Output of a DFT surrogate for possibly hypothetical materials (not simulated directly):

[ML-DFT-HSE06] NaYAs4O12 in P21/c, No. 14: estimated band gap = 5.18 eV
[ML-DFT-HSE06] Zr2Pt2GaBi in I-42d, No. 122: estimated band gap = 1.30 eV
[ML-DD-r2SCANH with spin-orbit coupling] LiGaHg3S4 in R3m, No. 160: estimated band gap = 1.44 eV
[ML-DFT-HSE06] Tl2Pb2O3 in R-3m, No. 166: estimated band gap = 1.03 eV
[ML-DFT-HSE06] In7Sn2Bi3 in P2/m, No. 10: estimated band gap = 0.00 eV
[an ML model of an optimally tuned hybrid with spin-orbit coupling] Sr2I3F13 in P-1, No. 2: estimated band gap = 6.62 eV
[ML-DFT-HSE06] W2V4O9 in P3m1, No. 156: estimated band gap = 0.90 eV
[ML-HSEsol] Bi8Ni6O23(O2) in P1, No. 1: estimated band gap = 0.75 eV